Machine-learning estimates, not calculations

compound; case; functional; result
zinc-blende BN; substitutional Mg on the B site adjacent to Ag on the B sublattice; estimated HSE06; pair binding energy (Ag_B(0) + Mg_B(-1) → Ag_B–Mg_B(-1)) 0.85 eV
Hf0.5Zr0.5O2 in hafnia's polar orthorhombic form, with Hf and Zr in alternate (001) planes; La_Hf-V_Hf complex; ML-HSE06; binding energy (positive if they attract) (Fermi level at mid-gap) -0.16 eV